For HgH4Br3N, the room-temperature ML-estimated index of refraction is 1.90.